Within ML-r2SCAN, Zr3MnCr3Cu [Amm2] is found to have a total solar absorptance of an opaque surface of 41 %.